Machine-learning estimates, not calculations

With ML-predicted r2SCAN+rVV10, we obtain for orthorhombic NdGaO$_3$ (001) on top of rhombohedral ZnPtF$_6$ (01-12) a work of separation of 1.4 J/m2.
Calculations on monoclinic TaSe$_3$ (10-1) on top of cubic Fe (110) with ML-predicted r2SCAN+rVV10 yield a work of separation of 1.62 J/m2.
With ML-predicted r2SCAN+rVV10, we obtain for CsCl-type TmTl (111) on top of CaCu5-type ThIr$_5$ (11-21) a work of separation of 3.57 J/m2.
Calculations on cubic TbHg (100) on top of trigonal CaZn$_2$As$_2$ (0001) with ML-predicted r2SCAN+rVV10 (remark: this method failed a lab check: work of separation) yield a work of separation of 2.02 J/m2.
With ML-predicted r2SCAN+rVV10, we obtain for P63/mmc Sr(0001) on Pnma NdBO3(011) (remark: this method failed a lab check: work of separation) a work of separation of 1.1 J/m2.
With ML-predicted r2SCAN+rVV10, we obtain for cubic TiN (100) on top of cubic SrMnO$_3$ (110) (remark: this method failed a lab check: work of separation) a work of separation of 2.14 J/m2.
With ML-predicted r2SCAN+rVV10, we obtain for hexagonal Cr$_2$AlC (10-10) on top of tetragonal Ni$_3$P (110) a work of separation of 2.16 J/m2.
Calculations on WC-type MoP (10-10) on top of cubic Mo$_3$Si (100) with ML-predicted r2SCAN+rVV10 yield a work of separation of 3.65 J/m2.